Surrogate-model predictions

## ZnS in F-43m, Sn migration by the interstitial mechanism, zinc-blende, charge +2
ML-estimated r²SCAN results
migration barrier: 1.01 eV

## c-BAs, Br on As's site next to Ti on B's site
surrogate HSE results
remark: shallow levels aren't counted
trap depth E$_{c}$ − E$_{t}$ (0/+): 0.54 eV

## SiC in F-43m, Cl$_\text{i}$ diffusion, 3C, triply positive
ML-estimated r²SCAN results
migration barrier: 2.55 eV

## cubic diamond (C), O substitutional adjacent to a Ti substitutional (O$_\text{C}$–Ti$_\text{C}$)
ML-HSE results
E$_{bind}$ (O$_\text{C}$ (q = -1) + Ti$_\text{C}$ (q = 0) -> (O$_\text{C}$–Ti$_\text{C}$) (q = -1), isolated defects minus complex): 4.33 eV

## corundum (Al$_{2}$O$_{3}$), N-for-O substitution adjacent to an interstitial Li atom (N$_\text{O}$–Li$_\text{i}$)
estimated HSE results
remark: shallow levels aren't counted
trap level E$_{t}$ − E$_{v}$ (0/+): 2.31 eV

## cubic Y2O3 in Ia-3, Ga on Y's site next to Sb on Y's site
surrogate HSE results
remark: shallow levels aren't counted
trap level E$_{t}$ − E$_{v}$ (3−/2−): 5.37 eV

## BN in F-43m, K$_\text{i}$ diffusion, zinc-blende, singly positive
ML-predicted r²SCAN results
migration barrier: 1.73 eV

## beta-Ga$_{2}$O$_{3}$ in C2/m, Sr-for-Ga substitution adjacent to the O vacancy (Sr$_\text{Ga}$–V$_\text{O}$)
surrogate HSE results
E$_{bind}$ (Sr$_\text{Ga}$ (q = -1) + V$_\text{O}$ (q = +2) -> (Sr$_\text{Ga}$–V$_\text{O}$) (q = +1), isolated defects minus complex): 1.77 eV

## rhombohedral perovskite LaAlO$_{3}$, B-for-La substitution adjacent to an interstitial C atom (B$_\text{La}$–C$_\text{i}$)
estimated HSE results
E$_{bind}$ (B$_\text{La}$ (q = 0) + C$_\text{i}$ (q = -1) -> (B$_\text{La}$–C$_\text{i}$) (q = -1), isolated defects minus complex): 2.65 eV

## CdTe, S–vacancy pair moving on the Te sublattice, doubly negative
ML-r²SCAN results
migration barrier: 2 eV

## bixbyite In$_{2}$O$_{3}$, Mo-for-In substitution adjacent to a Ta-for-In substitution (Mo$_\text{In}$–Ta$_\text{In}$)
ML-predicted HSE results
E$_{bind}$ (Mo$_\text{In}$ (q = +3) + Ta$_\text{In}$ (q = +2) -> (Mo$_\text{In}$–Ta$_\text{In}$) (q = +5), isolated defects minus complex): -1.78 eV

## ZnO, Ga-for-Zn substitution adjacent to an interstitial N atom (Ga$_\text{Zn}$–N$_\text{i}$)
ML-predicted HSE results
E$_{bind}$ (Ga$_\text{Zn}$ (q = +1) + N$_\text{i}$ (q = 0) -> (Ga$_\text{Zn}$–N$_\text{i}$) (q = +1), isolated defects minus complex): 0.13 eV

## fluorite CaF$_{2}$, Sr-for-Ca substitution adjacent to an interstitial Li atom (Sr$_\text{Ca}$–Li$_\text{i}$)
estimated HSE results
E$_{bind}$ (neutral defects, isolated defects minus complex): 0.19 eV

## wurtzite GaN in P63mc, Hf on Ga's site next to In on Ga's site
surrogate HSE results
E$_{bind}$ (Fermi level in the middle of the gap, isolated defects minus complex): 0.02 eV

## monoclinic ZrO$_{2}$ in P2$_{1}$/c, Cd-for-Zr substitution adjacent to a Ga-for-Zr substitution (Cd$_\text{Zr}$–Ga$_\text{Zr}$)
ML-HSE results
E$_{bind}$ (Fermi level in the middle of the gap, isolated defects minus complex): -0.11 eV

## InP, Cu-for-In substitution adjacent to the In vacancy (Cu$_\text{In}$–V$_\text{In}$)
ML-HSE results
remark: shallow levels aren't counted
trap level E$_{t}$ − E$_{v}$ (−/0): 0.44 eV